Estimated by a model fitted to DFT

| Compound | Method | Remark | Work per unit area to separate the interface into two free surfaces [J/m^2] |
|---|---|---|---|
| Pm-3m Pd3Sn (100)/Pm-3m NbRh3 (100) | estimated r2SCAN+rVV10 | - | 5.5 |
| Pm-3n niobium-tin (100)/Im-3m tungsten (110) | estimated r2SCAN+rVV10 | - | 4.5 |
| Fd-3m YNi2 (111)/P4_12_12 silica (101) | estimated r2SCAN+rVV10 | this method failed a lab check: work of separation | 3.5 |
| P6_3/mcm Zr5Al3C (10-10)/Im-3m niobium (100) | estimated r2SCAN+rVV10 | - | 3.5 |
| P6_3/mmc rhenium (10-10)/P6_3/mcm Hf5Si3 (0001) | estimated r2SCAN+rVV10 | - | 4.3 |
| P-42_1c tetrapalladium sulfide (100)/P6_3mc aluminum nitride (11-20) | estimated r2SCAN+rVV10 | this method failed a lab check: work of separation | 2.6 |
| P4/mmm Ba2Nb5O9 (001)/Pm-3m YPt3 (111) | estimated r2SCAN+rVV10 | - | 1.8 |
| Pm-3m TbHg (100)/Cmcm yttrium monosilicide (001) | estimated r2SCAN+rVV10 | - | 2.1 |
| Pm-3m YMg (100)/P2/c gadolinium tantalate (001) | estimated r2SCAN+rVV10 | this method failed a lab check: work of separation | 2.7 |
| Fm-3m cobalt (111)/Fm-3m PtSn2 (110) | estimated r2SCAN+rVV10 | - | 2.6 |
| P4/mmm CuAu (101)/P-31m barium antimonate (11-20) | estimated r2SCAN+rVV10 | this method failed a lab check: work of separation | 1.1 |
| R-3m KLaO2 (10-14)/Pa-3 iron disulfide (100) | estimated r2SCAN+rVV10 | - | 0.7 |
| P-6m2 tungsten mononitride (0001)/P-6m2 zirconium monotelluride (10-11) | estimated r2SCAN+rVV10 | - | 4.1 |
| Cmcm scandium digermanide (021)/Pnnm chromium tetraboride (100) | estimated r2SCAN+rVV10 | - | 3.6 |
| Fm-3m PtIn2(111) on I41md NbP(001) | estimated r2SCAN+rVV10 | - | 2.8 |
| Im-3m molybdenum (110)/Pm-3m Cu3Au (100) | estimated r2SCAN+rVV10 | - | 4.5 |